formula; symmetry; method; predicted band gap [eV]
PbCsTeF; P-6m2; ML-DFT-HSE06; 1.67
Tl2SbAsSe4; P-1; ML-DFT-HSE06; 1.37
C4H14CdN2O7; P-3m1; ML-DFT-HSE06; 6.11
PbZr6CaO14; C2/m; ML-DFT-HSE06; 4.40
Cu3YO3; P4/nmm; ML-DFT-HSE06; 1.30
PuLaSb2Te2P2O7; P2_1/c; ML-DFT-HSE06; 1.18
MgKBr2Cl; Cmcm; ML-DFT-HSE06; 5.37
GaAcN; P4/nmm; ML-DFT-HSE06; 0.00
PaKTe2Cl; P2_1/m; ML-DFT-HSE06; 2.22
Be16Sn7CS32; P1; ML-DD-r²SCANH with r²SCAN's spin-orbit coupling; 2.90
RbCs5H6; C2/m; ML-DFT-HSE06; 3.26
BaTa3Ag2GePt5; P4/mmm; ML-DFT-HSE06; 0.00
LiSiNTe; Pca2_1; ML-DFT-HSE06; 2.78
Ca5O4S; P6_3/mmc; ML-DFT-HSE06; 4.14
La2ZnScSe5; Cmc21; ML-DFT-HSE06; 0.00
Li8S7O; I222; ML-DFT-HSE06; 2.78
Ti3Ni7Bi4; C2/m; ML-DFT-HSE06; 0.00
VMgKO4; Pna2_1; ML-DFT-HSE06; 5.52
Mn6H4N3TlO3S; P2_1/c; ML-DFT-HSE06; 2.13
Ga2Te5; Cmc2_1; ML-G0W0 with spin-orbit coupling; 1.21
AgZrSe3; Cmmm; ML-DFT-HSE06; 0.00
InZn2NaS4; I-42m; ML-DFT-HSE06; 2.86
K2ZrO6H6; P-3; ML-DFT-HSE06; 6.55
GaBa3Si4; Pnma; ML-DFT-HSE06; 0.00